Surrogate-model predictions

Im-3m W(110) on Fm-3m LiCl(100) / surrogate r²SCAN+rVV10 (remark: this method failed a lab check: work of separation) / work of separation: 0.35 J/m²